compound; space group; method; clamped-ion dielectric permittivity ε(∞)
As3 K1 Zn4; R-3m; ML-HSE06; 10.4